These notes report only estimates from a machine-learned model of what the named methods would give, not calculations or measurements. Some random noise has been added.

The ML-predicted HSE06 prediction for the pair binding energy (energy of the isolated neutral defects minus that of the neutral pair) of a single As atom replacing N paired with a vacancy on the Al sublattice at nearest-neighbour distance in wurtzite AlN is 5.8 eV.
For a system consisting of the W interstitial and Li occupying one Zr site side by side in ZrO2 (remark: all defects neutral), the ML-predicted HSE06 pair binding energy is about 8.8 eV.
Note on one Al atom in an interstitial position and interstitial S side by side in Sc2O3 (Ia-3) (remark: all defects neutral): pairwise binding energy with ML-predicted HSE06 is about 5.82 eV.
Applied to Ba occupying one Hf site immediately neighbouring Sc at a site normally held by Hf in polar orthorhombic HfO2, ML-predicted HSE06 gives the neutral complex binding energy as 0.3 eV.
Property: defect binding energy (pair and separate parts all uncharged, positive means bound); system: the nearest-neighbour pair of a single Si atom replacing Se and a single Mn atom replacing Mo in monolayer MoSe2; ML-predicted HSE06 value: about 1.3 eV.
Question: For a defect pair in bixbyite Sc2O3 with substitutional As on the Sc site next to Ti at a site normally held by Sc, what is the pair binding strength (energy by which the neutral pair lies below its separate neutral constituents) in ML-predicted HSE06? Answer: about 0.9 eV.
For one Ta atom in an interstitial position and one Y atom in place of a host Zn atom side by side in ZnS, the pair binding strength (energy by which the neutral pair lies below its separate neutral constituents) at the ML-predicted HSE06 level of theory is 0.2 eV.
ML-predicted HSE06 binding energy (neutral pair relative to its separate neutral parts, positive if bound) for one Cl atom in an interstitial position paired with an interstitial Ag atom at nearest-neighbour distance in ZnO: about 2.8 eV.
Modelling interstitial Na paired with substitutional Te on the S site at nearest-neighbour distance in bulk 2H-WS2 with ML-predicted HSE06, one finds that the pair dissociation energy (energy needed to split the neutral pair into isolated neutral defects) is about 0.03 eV.
For hafnon, HfSiO4 with the Co interstitial sitting right next to the Na-on-Hf substitution, the ML-predicted HSE06 defect-pair binding energy (all species neutral, positive for attraction) is 8.7 eV.
In the ML-predicted HSE06 description of B on the W sublattice adjacent to the W monovacancy in monolayer WSe2, the binding energy (energy released when two neutral defects form a neutral pair) is about 1.30 eV.
